Al0.125Ga0.875As0.375Sb0.625/InAs1−xPx (x = 0.1875) heterostructure, coherently strained to (110)-oriented GaAs | ML-HSE06+SOC (remark: this method failed a lab check) | hole barrier from the first layer into the second 0.43 eV
AlSb/In0.625Al0.125Ga0.25As heterostructure, coherently strained to (001)-oriented InP | ML-HSE06+SOC (remark: this method failed a lab check) | hole barrier from the first layer into the second 0.51 eV
Si1−xGex (x = 0.96875)/Si1−xGex (x = 0.25) heterostructure, coherently strained to (001)-oriented Si | ML-HSE06+SOC (remark: this method failed a lab check) | hole barrier from the first layer into the second 0.76 eV
AlAs1−xPx (x = 0.75)/GaAs heterostructure, coherently strained to (001)-oriented GaP | ML-HSE06+SOC (remark: this method failed a lab check) | hole barrier from the first layer into the second -1.09 eV
AlxGa1−xSb (x = 0.625)/CdxMg1−xTe (x = 0.5625) heterostructure, coherently strained to (001)-oriented MgTe | ML-HSE06+SOC (remark: this method failed a lab check) | hole barrier from the first layer into the second 0.94 eV
In0.0625Al0.875Ga0.0625As/AlAs heterostructure, coherently strained to (110)-oriented GaAs | ML-HSE06+SOC (remark: this method failed a lab check) | hole barrier from the first layer into the second 0.12 eV
AlAs0.0625P0.6875Sb0.25/In0.3125Al0.6875As0.375P0.625 heterostructure, coherently strained to (001)-oriented Si0.25Ge0.75 | ML-HSE06+SOC (remark: this method failed a lab check) | hole barrier from the first layer into the second 0.31 eV
InxGa1−xAs (x = 0.625)/In0.5625Al0.4375As0.125P0.875 heterostructure, coherently strained to (001)-oriented GaAs | ML-HSE06+SOC (remark: this method failed a lab check) | hole barrier from the first layer into the second 0.80 eV